Machine-learning estimates, not calculations

4H-SiC (P63mc), boron atom occupying a silicon site paired with a Se_C substitution | estimated HSE06 | charge-conserving binding energy for B_Si(-1) + Se_C(+1) → B_Si–Se_C(0): 1.72 eV